Machine-learning estimates, not calculations

ZrO₂ (space group P4₂/nmc), migration of the S interstitial, tetragonal, charge state -2
functional: ML-estimated DFT (r2SCAN)
migration barrier: 1.43 eV

cubic GaAs, substitutional Cl on the As site adjacent to substitutional Cl on the As site
functional: surrogate hybrid DFT (HSE06)
remark: shallow levels aren't counted
transition level above valence band (+2/0): 1.03 eV

cubic diamond (C), substitutional Be impurity adjacent to F in an interstitial position
functional: ML-estimated hybrid DFT (HSE06)
binding energy (positive if they attract) (Be_C(+1) + F_i(-1) → Be_C–F_i(0)): 3.48 eV

zinc-blende GaP (space group F-43m), Al on Ga's site next to interstitial K
functional: ML-estimated hybrid DFT (HSE06)
binding energy (positive if they attract) (between neutral defects): 0.05 eV

2H-WSe₂, substitutional C on the Se site adjacent to a vacant W site
functional: surrogate hybrid DFT (HSE06)
remark: shallow levels aren't counted
transition level above valence band (0/-1): 0.68 eV

4H-SiC, substitutional As on the Si site adjacent to substitutional In on the Si site
functional: ML-predicted hybrid DFT (HSE06)
remark: shallow levels aren't counted
transition level above valence band (+1/0): 0.02 eV

LiTaO₃ (space group R3c), migration of the Cd interstitial, rhombohedral, charge state +2
functional: estimated DFT (r2SCAN)
migration barrier: 1.78 eV

ordered Hf₀.₅Zr₀.₅O₂ (space group Pc), substitutional Ag on the Zr site adjacent to a vacant Zr site, chemically ordered alloy
functional: ML-hybrid DFT (HSE06)
remark: shallow levels aren't counted
transition level above valence band (0/-1): 0.86 eV

diamond cubic Si (space group Fd3̄m), substitutional As impurity adjacent to Li in an interstitial position
functional: ML-hybrid DFT (HSE06)
binding energy (positive if they attract) (Fermi level at the valence band's top): -0.47 eV

SrTiO₃ (space group I4/mcm), migration of the Ni interstitial, tetragonal, charge state +4
functional: estimated hybrid DFT (HSE06)
migration barrier: 2.25 eV

TiN (space group Fm3̄m), Va_N-mediated Mo_N diffusion, rock-salt
functional: ML-estimated DFT (r2SCAN)
migration barrier: 3.7 eV

wurtzite GaN (space group P63mc), interstitial Ga next to interstitial H
functional: estimated hybrid DFT (HSE06)
remark: shallow levels aren't counted
transition level above valence band (+2/0): 2.55 eV

cubic Y₂O₃, substitutional Ti on the Y site adjacent to H in an interstitial position
functional: ML-hybrid DFT (HSE06)
binding energy (positive if they attract) (between neutral defects): 2.72 eV

InP (space group F4̄3m), migration of the Al interstitial, zinc-blende, charge state +1
functional: estimated DFT (r2SCAN)
migration barrier: 1.28 eV

2H-AlN, substitutional Zn on the Al site adjacent to a native N interstitial
functional: estimated hybrid DFT (HSE06)
remark: shallow levels aren't counted
transition level above valence band (-2/-4): 5.42 eV

α-Al2O3 (space group R-3c), Be on Al's site next to C on Al's site
functional: ML-estimated hybrid DFT (HSE06)
remark: shallow levels aren't counted
transition level above valence band (+1/0): 1.28 eV